Estimated by a model fitted to DFT

{"formula": "Si-I", "case": "first-neighbour pair formed by Co at an interstitial site and the Ni_i defect", "xc": "estimated HSE06", "pair binding energy (Co_i(0) + Ni_i(0) → Co_i–Ni_i(0)) [eV]": 0.18}
{"formula": "wurtzite AlN", "sg": "P63mc", "case": "one Nb atom in place of a host Al atom immediately neighbouring an interstitial H atom", "xc": "ML-estimated HSE06", "binding energy (positive if they attract) (Nb_Al(+2) + H_i(-1) → Nb_Al–H_i(+1)) [eV]": 2.27}
{"formula": "wurtzite GaN", "sg": "P63mc", "case": "Ni at an interstitial site and As at a site normally held by Ga on neighbouring sites", "xc": "estimated HSE06", "binding energy of the complex formed via As_Ga(0) + Ni_i(0) → As_Ga–Ni_i(0) [eV]": 0.71}
{"formula": "rhombohedral LaAlO3", "case": "nearest-neighbor pair of a Ta atom occupying a La site and a Si_Al substitution", "xc": "ML-HSE06", "equilibrium binding energy at the valence band's top [eV]": -0.02}